Estimates from a network trained on simulations for real and hypothetical materials:

Calculations on Cl replacing O in ScVO4 (scandium vanadate) (Cmcm, No. 63) with ML-HSE06 hybrid DFT (remark: further charges may be stable) yield an acceptor ionization energy (-/0) of 4.46 eV. With ML-r²SCAN with HSE06 band edges, we obtain for Se replacing N in Li3BN2 (lithium boron nitride) (P21/c, No. 14) (in the growth that favours it most) (remark: further charges may be stable) a formation energy with the Fermi level at midgap of 3.14 eV. Calculations on the (10-1) surface plane of BaTaO2N (barium tantalum oxynitride) (P21, No. 4) with ML-BEEF-vdW, on RPBE's structures yield a BEEF-vdW oxygen adsorption energy E_ads of 0.89 eV. Calculations on Ru3NiAlSi3 (Pm, No. 6) with ML-r2SCAN meta-GGA yield a shear modulus G of 110 GPa. Calculations on the (100) surface plane of AlGaB4Mo2O12 (Pnn2, No. 34) (from the bulk band edges) with ML-HSE06 hybrid DFT yield an ionisation energy of 6.67 eV. Calculations on Hg4AsS3 (Pmmm, No. 47) with ML-r²SCAN+rVV10 yield a ħω_p of 3.50 eV. Calculations on ScV2O6 (Cm, No. 8) with ML-r2SCAN meta-GGA yield an effective mass of holes of 10.1 m_e. Calculations on the monolayer PtTe2/Pt(111) interface with ML-r²SCAN+rVV10 with HSE06 band edges (remark: this method failed a lab check) yield a Schottky barrier height for electrons of 1.02 eV. With ML-r2SCAN meta-GGA, we obtain for LiWSbO6 (Pna21, No. 33) (temperature: 300) an average LTC at 300 K excluding isotope scattering, from r2SCAN Boltzmann transport calculations of 5.4 W m⁻¹ K⁻¹. Calculations on BL Ni2PTe2 with ML-r²SCAN+rVV10 (remark: this method failed a lab check) yield a work of separation W_sep of 0.361 J/m². Calculations on the monolayer WSSe (Se side down)/TiS2 interface with ML-r²SCAN+rVV10 yield an unrelaxed work of separation W_sep of 0.30 J/m². With ML-r2SCAN meta-GGA, we obtain for Gd3Ni2Fe3 (P-62m, No. 189) an estimated energy band gap of 0.00 eV. With ML-r²SCAN+rVV10, we obtain for a-Si26.4In8.3O65.3 (remark: a learned potential made the glass) an E-modulus of 67 GPa. Calculations on Zn2O (Cmc21) with ML-r2SCAN meta-GGA yield a shear modulus G of 31.0 GPa. With ML-r2SCAN meta-GGA, we obtain for the (10-12) surface plane of RuTh2Si6 (P6/mmm, No. 191) a surface energy per unit area of 1.11 J/m². With ML-r²SCAN with HSE06 band edges, we obtain for I on O's site in CaSO4 (Cmcm) (in the growth that favours it most) (remark: further charges may be stable) a formation energy with the Fermi level at midgap of 3.55 eV. Calculations on 4H-SiC with an amorphous Al0.9Ho0.1O1.5 overlayer with ML-r²SCAN with hybrid band edges (remark: a learned potential made the glass; this method failed a lab check; 4f levels left out) yield a barrier height for electrons going from 4H-SiC to Al0.9Ho0.1O1.5 of 0.95 eV. With ML-r²SCAN+U, we obtain for LiTiVO4 (P43, No. 78) (at 300 K) a lattice thermal conductivity without isotope scattering of 10.4 W m⁻¹ K⁻¹. Calculations on ZnTe(110) covered by NbB2 with ML-r2SCAN meta-GGA yield an interfacial energy σ of 1.39 J/m². Calculations on Zr5Mg3Pt7 (Cmcm, No. 63) with ML-r2SCAN meta-GGA yield a ΔHf of -1.03 eV per atom. Calculations on Ag3(TlF6)F6 (Im-3m, No. 229) with ML-r2SCAN meta-GGA yield a K0 of 49.3 GPa. Calculations on a-Al41.7O49.5N8.7 with ML-r²SCAN+rVV10 (remark: a learned potential made the glass) yield a mass per unit volume of 3.14 g cm⁻³. With ML-DD-RSH-CAM, we obtain for La replacing Y in Y3Au3Bi4 (I-43d, No. 220) (remark: further charges may be stable) a (0/+) level relative to the valence band maximum of 0.01 eV. Calculations on the (100) surface plane of Ir2CoAl (P21, No. 4) with ML-RPBE yield a RPBE-calculated oxygen adsorption energy ΔE_O* of 0.17 eV. Calculations on CaEu2(BO3)2 (C2/m, No. 12) with ML-r2SCAN meta-GGA yield a ΔHf of -3.07 eV per atom. With ML-r²SCAN+rVV10 and HSE06, we obtain for In6IrO12 (R-3) a total (electronic + ionic) dielectric constant of 23.4. Calculations on Sc4COS2 (P2/m, No. 10) with ML-r²SCAN+rVV10 yield a K0 of 136 GPa. Calculations on Ge3Sn2S10 (Cmm2, No. 35) with ML-DD-r²SCANH with spin-orbit coupling yield an estimated energy band gap of 2.90 eV. With ML-r²SCAN+U, we obtain for Mn and Sr on each other's sites in Ruddlesden-Popper Sr2MnO4 (charge: 0) a swap energy ΔE_swap for two nearby atoms of 6.97 eV. With ML-r2SCAN meta-GGA, we obtain for TlCuFe2Se2S2 (Pm, No. 6) an estimated energy band gap of 0.75 eV. Calculations on Ca(OH)Br (calcium hydroxide bromide) (P-3m1, No. 164) with ML-r²SCAN+rVV10, averaged at 300 K yield an average hole effective mass of 1.95 m_e. Calculations on In0.3125Al0.4375Ga0.25N/In0.3125Al0.6875N on GaN(0001) with ML-HSE06+SOC (remark: this method failed a lab check) yield a barrier height for holes going from In0.3125Al0.4375Ga0.25N to In0.3125Al0.6875N of 0.10 eV.